orthorhombic TbAu₆Zn₆ (Immm, orthorhombic)
functional: ML-DFT-r2SCAN
bulk modulus: 123 GPa